Neither calculated nor measured, every value below is a machine-learned model's estimate of what the named method would find. Some random noise has been added.

The ML-predicted HSE06 prediction for the binding energy (positive if they attract) (between neutral defects) of the complex formed by Ba replacing In and N replacing O in bixbyite In2O3 (Ia-3, #206) is 0.19 eV.
In the case of the (H<sub>i</sub> + Ni<sub>i</sub>) complex in 2H-WS<sub>2</sub>, the binding energy of the complex (neutral defects, energy released on pairing) from ML-predicted HSE06 is 1.31 eV.
The value we adopt for the ML-predicted HSE06 binding energy Eb (> 0 is attractive) for neutral defects of a nearest-neighbor Se_O–Hf_i pair in monoclinic gallia is -0.5 eV.
Turning to a complex of Ni at an interstitial site and Co at an interstitial site in 2H-MoS2, the ML-predicted HSE06 binding energy (positive if they attract) (between neutral defects) amounts to 1.2 eV.
Question: For Mn at the Ga position adjacent to vanadium at the Ga position in beta-Ga$_{2}$O$_{3}$ (C2/m, no. 12), what is the complex binding energy for neutral defects (isolated defects minus complex) in ML-predicted HSE06? Answer: 0.55 eV.
For the (Pd_Ti–C_i) defect complex in rutile titanium dioxide (P4_2/mnm, no. 136), the binding energy (positive if they attract) (between neutral defects) expected from ML-predicted HSE06 is 1.8 eV.
Applied to a pair made of a B-on-Zn substitution and a Cl-on-O substitution in zinc monoxide (ZnO), ML-predicted HSE06 gives the complex binding energy (> 0 is attractive) for neutral defects as 0.7 eV.
At the ML-predicted HSE06 level, the pair binding energy (neutral defects, energy cost of separating the pair) for Co on Sc's site next to interstitial Mn in cubic Sc2O3 (Ia-3) is 1.9 eV.
In the case of a substitutional carbon impurity at the oxygen site neighboring the oxygen self-interstitial (C_O–Oᵢ) in cassiterite (SnO₂), the binding energy Eb for neutral defects (isolated defects minus complex) from ML-predicted HSE06 is about 3.52 eV.
Question: For the 1NN complex of a vacancy on the Mo sublattice with gallium at a site normally held by Mo in 1L-MoSe2, what is the neutral complex binding energy in ML-predicted HSE06? Answer: about 1.03 eV.
If you need the E$_{b}$ (neutral pair from neutral constituents, isolated defects minus complex) for the Ag-Ni pair (Ag$_{\mathrm{Si}}$–Ni$_{\mathrm{i}}$) in tetragonal ZrSiO$_{4}$ (I4$_{1}$/amd), ML-predicted HSE06 gives 6.0 eV.
For the first-neighbour pair formed by the Ru_Mo substitutional defect and an extra scandium atom on the monolayer in 1L-MoSe2, the ML-predicted HSE06 pair dissociation energy (energy needed to split the neutral pair into isolated neutral defects) is 2.4 eV.
Within the ML-predicted HSE06 approximation, the binding energy (positive if they attract) (between neutral defects) for the Mo–Sb complex (Mo_Cu–Sb_O) in cuprite copper(I) oxide takes the value 1.8 eV.
Going by ML-predicted HSE06, the binding energy (positive if they attract) (between neutral defects) for Bi on O's site next to C on Zr's site in monoclinic ZrO2 (P21/c) should be 3.1 eV.
ML-predicted HSE06 predicts the binding energy E_b for neutral defects (energy cost of separating the pair) for a Hf_i-Sc_i pair in zinc(II) oxide (ZnO) to be about -0.2 eV.
